Machine-learning estimates

orthorhombic MnNi2S2O10 (space group Fmm2, #42) by ML-r2SCAN+U and HSE06 → low-frequency dielectric constant 8.2
NiBi2/GaSb(100) by ML-r2SCAN meta-GGA → interfacial energy 0.45 J m-2
monoclinic Ca2GeI2(10-1) slab (space group C2/m, #12) by ML-r2SCAN meta-GGA → VBM depth below vacuum 3.94 eV
amorphous Zn77Mg23 oxynitride with 40% N by ML-r2SCAN+rVV10 (remark: a learned potential made the glass) → Young modulus 100 GPa